ML-r2SCAN predicts that Sn5NS4 (Immm) has an absorption of a small sphere in water (400 to 700 nm) of 9.5 μm²/μm³.

ML-r2SCAN gives Al2Au6Ga (C2/m) an absorption of a small sphere in water (400 to 700 nm) of 15.8 μm²/μm³.

ML-r2SCAN gives orthorhombic Hf2Cu2Ga (Immm, #71) an absorption of a small sphere in water (400 to 700 nm) of 20.5 μm²/μm³.

ML-r2SCAN gives hexagonal Y3CuZn2Si3 (P-62m, #189) an absorption of a small sphere in water (400 to 700 nm) of 12.5 μm²/μm³.

ML-r2SCAN predicts that BaGe3 (P63/mmc) has an absorption of a small sphere in water (400 to 700 nm) of 13.2 μm²/μm³.

ML-r2SCAN predicts that Zn5Ag14SF26 (Cm) has an absorption of a small sphere in water (400 to 700 nm) of 5.98 μm²/μm³.

ML-r2SCAN gives Y4Al3Ga3NiIr4 (P-3m1) an absorption of a small sphere in water (400 to 700 nm) of 17.6 μm²/μm³.

ML-r2SCAN predicts that monoclinic HfCo2Te3 (P2_1/m, #11) has an absorption of a small sphere in water (400 to 700 nm) of 13.4 μm²/μm³.

ML-r2SCAN predicts that Cu3B2Pt2F (Pmmm) has an absorption of a small sphere in water (400 to 700 nm) of 17.3 μm²/μm³.

ML-r2SCAN gives CaCuSn6 (P4/mmm) an absorption of a small sphere in water (400 to 700 nm) of 9.4 μm²/μm³.

ML-r2SCAN predicts that monoclinic LaIn3 (C2/m, #12) has an absorption of a small sphere in water (400 to 700 nm) of 13.3 μm²/μm³.

ML-r2SCAN gives PdIn2 (Fm-3m) an absorption of a small sphere in water (400 to 700 nm) of 19.9 μm²/μm³.